Predictions of a model fitted to DFT (not first-principles results):

When monolayer ZrS2 in contact with TaS2 is calculated with ML-r²SCAN+rVV10, the unrelaxed interfacial cleavage energy is 0.26 J/m².